- Ba₂SrCu₂ (No. 127): ML-DFT-r2SCAN resistivity at 300 K 73 μΩ cm
- V₁₃Ga₃ (No. 38): ML-DFT-r2SCAN resistivity at 300 K 125 μΩ cm
- dicobalt silicide (Co₂Si) (No. 164): ML-DFT-PBEsol resistivity at 300 K 11.2 μΩ cm
- Nb₃B₂ (No. 167): ML-DFT-r2SCAN resistivity at 300 K 15.0 μΩ cm
- LaRh₂Mn₂C (No. 139): ML-DFT-r2SCAN resistivity at 300 K 43.4 μΩ cm
- Sr₃ScSn₄N₂ (No. 47): ML-DFT-PBEsol resistivity at 300 K 29.8 μΩ cm
- Mn₄Al₃Zn (No. 107): ML-DFT-r2SCAN resistivity at 300 K 29.9 μΩ cm
- Mg₂HfB₆ (No. 65): ML-DFT-r2SCAN resistivity at 300 K 10.0 μΩ cm
- HfTaW₂ (No. 156): ML-DFT-r2SCAN resistivity at 300 K 17.5 μΩ cm
- Ta3Ti6Si12C (Ibca): ML-DFT-r2SCAN resistivity at 300 K 43.9 μΩ cm
- Ac₂CeAl₂N₅ (No. 22): ML-DFT-PBEsol resistivity at 300 K 89 μΩ cm
- Ra₄SnBi (No. 107): ML-DFT-PBEsol resistivity at 300 K 104 μΩ cm
- NiCo₃B₁₆Al₄ (No. 215): ML-DFT-r2SCAN resistivity at 300 K 35.1 μΩ cm
- Sc₃CuAl₃ (No. 12): ML-DFT-r2SCAN resistivity at 300 K 60 μΩ cm
- TmHfN₂ (No. 141): ML-DFT-r2SCAN resistivity at 300 K 13.4 μΩ cm
- SrPtSn₂ (No. 63): ML-PBEsol with spin–orbit coupling resistivity at 300 K 25.7 μΩ cm
- ScZr₂Bi (No. 63): ML-DFT-r2SCAN resistivity at 300 K 83 μΩ cm
- TiV₄CoSi₄ (No. 139): ML-DFT-PBEsol resistivity at 300 K 63 μΩ cm
- Ta3Ni4Sn4 (I-42m): ML-DFT-r2SCAN resistivity at 300 K 74 μΩ cm
- SrY₂Si₆Ag₆Pd₈ (No. 1): ML-DFT-r2SCAN resistivity at 300 K 40.9 μΩ cm
- Cr (Pm-3n): ML-DFT-r2SCAN resistivity at 300 K 19.4 μΩ cm
- W₂ReC₃ (No. 189): ML-DFT-r2SCAN resistivity at 300 K 12.6 μΩ cm
- Zr6Co16Ge7 (Pm-3m): ML-DFT-r2SCAN resistivity at 300 K 83 μΩ cm
- Ir₄Ni (No. 87): ML-DFT-PBEsol resistivity at 300 K 17.6 μΩ cm